All values below are estimates from a machine-learned model of what the named method would give, not calculations or measurements. Some random noise has been added.

Estimated binding energy Eb (neutral defects, positive means attraction) for the Pdᵢ–Bi_{Ge} complex in zinc-blende Si₀.₅Ge₀.₅ (ordered alloy) (surrogate HSE06): about 0.2 eV.
Applied to a complex of Sb at a substitutional site and Ge at a substitutional site (Sb$_{Si}$–Ge$_{Si}$) in Si-I, surrogate HSE06 gives the E$_b$ (neutral defects, energy released on pairing) as 0.31 eV.
For reference, the surrogate HSE06 interstitial binding energy (relative to the existing neutral cluster and a distant neutral interstitial, positive if bound) for the defect in Si (elemental silicon) made by adding the Mn interstitial to a complex of one vacancy and two Bi on adjoining lattice sites is 1.99 eV.
The association energy (neutral pair from neutral constituents, positive if bound) that surrogate HSE06 assigns to the W_Ge–W_Ge pair in zincblende Si0.5Ge0.5 (atomically ordered alloy) is about 0.9 eV.
The short answer is that the surrogate HSE06 binding energy of the complex (energy cost of separating the pair) for neutral pair from neutral constituents for the Nb–Zn complex (Nb_Ge–Zn_i) in diamond-cubic Ge (No. 227) is 1.51 eV.
Checked the surrogate HSE06 association energy (positive means attraction) for neutral pair from neutral constituents for a Cd substitutional neighboring a B substitutional in germanium and got 0.3 eV.
The surrogate HSE06 data give the complex binding energy (neutral pair from neutral constituents, > 0 is attractive) for a defect pair of lithium in an interstitial position and lithium in an interstitial position in zinc-blende Si0.5Ge0.5 (F-43m, an ordered alloy) as 1.0 eV.
